Surrogate-model predictions

Q: What does surrogate r2SCAN+rVV10 give for a film of Cu(111) (Fm-3m) on CaWO<sub>4</sub>(101) (I4<sub>1</sub>/a) (remark: this method failed a lab check: work of separation)?
A: The interfacial work of separation is 0.67 J m⁻².